Estimates from a network trained on simulations for materials that may not exist

Co2TaAl (Fm-3m) | ML-r²SCAN | isochoric specific heat at 298 K 0.275 J/(g K)